{"compound": "tetragonal PtSe", "space_group": "P4₂/mmc", "system": "interstitial Se", "method": "ML-DFT-HSE06", "remark": "further charges may be stable", "(+/0) defect level above the top of the valence band [eV]": 0.64}
{"compound": "trigonal LaRhSbO₆", "space_group": "P312", "method": "ML-DFT-r2SCAN", "effective mass (holes) [m0]": 4.2}
{"compound": "Ca2HfNbAs4", "space_group": "P2/m", "method": "ML-DFT-r2SCAN", "plasma frequency [eV]": 3.26}
{"compound": "MgIn on c-BN(001)", "method": "ML-DFT-r2SCAN", "specific interfacial energy [J/m^2]": 3.61}
{"compound": "melt-quenched amorphous Ti₀.₅₆Hf₀.₃₄Nb₀.₁O₂.₀₅", "method": "ML-r2SCAN with HSE06's shift", "remark": "a learned potential made the glass; this method failed a lab check", "estimated E_Tauc [eV]": 4.13}
{"compound": "monoclinic germanium disulfide", "space_group": "P2₁/c", "system": "N incorporated on the S sublattice", "method": "ML-r2SCAN+rVV10 with HSE06 band edges", "remark": "further charges may be stable", "(0/−) defect level above the top of the valence band [eV]": 1.37}
{"compound": "monoclinic ScBi₇N₈", "space_group": "Cm", "system": "Cu incorporated on the Sc sublattice", "method": "ML-r2SCAN with HSE06 band edges", "remark": "further charges may be stable", "(+/0) defect level above the top of the valence band [eV]": 0.50}
{"compound": "tetragonal ordered Hf₀.₇₅Zr₀.₂₅O₂", "space_group": "I4̄2m", "system": "neutral vacancy on the O sublattice, in the oxygen-rich limit", "method": "ML-DFT-r2SCAN", "formation energy E_f [eV]": 6.41}